- tetragonal F6Li2Nb in P4_2/m: ML-r²SCAN (remark: without LO-TO splitting) top optical phonon 633 cm-1
- tetragonal B2GaMg2Rh5 in P4/mbm, (1 0 0) slab: ML-r²SCAN work function 4.31 eV
- rhombohedral GaIn3S4 in R3m: ML-r2SCAN+rVV10 shear modulus 17.6 GPa
- Ba2Sr2MgCdW2O12 in Cm: ML-r²SCAN mean electron mass 1.73 m_e
- amorphous Si0.31Al0.26Ta0.21Y0.22O1.865: an ML model of a learned potential density 4.38 g/cm³
- amorphous Ge0.12Si0.29Se0.59: ML-r²SCAN (remark: a learned potential made the glass) static dielectric constant 8.2
- tetragonal GaLa2Si2 in P4/mbm, (1 0 0) slab: ML-r²SCAN work function 3.43 eV
- amorphous Si0.66Al0.16Ti0.13B0.05O1.895: ML-r2SCAN+rVV10 (remark: a learned potential made the glass) Young's modulus 67 GPa